Surrogate-model predictions

Q: What does estimated r2SCAN+rVV10 give for P-421c Pd4S(100) on I41/amd Sn(101)?
A: The work of separation is 3.01 J/m^2.

Task: estimate the estimated r2SCAN+rVV10 result for cubic HoTl(100) with a fcc Cu(110) overlayer.
Answer: work of separation 3.27 J/m^2

Q: What does estimated r2SCAN+rVV10 give for tetragonal AgInS<sub>2</sub>(110) with a trigonal SrMg<sub>2</sub>Bi<sub>2</sub>(0001) overlayer?
A: The work of separation is 0.89 J/m^2.

Q: What does estimated r2SCAN+rVV10 give for orthorhombic Ti<sub>9</sub>Se<sub>2</sub>(010) with a monoclinic Nb<sub>2</sub>Se(001) overlayer?
A: The work of separation is 1.73 J/m^2.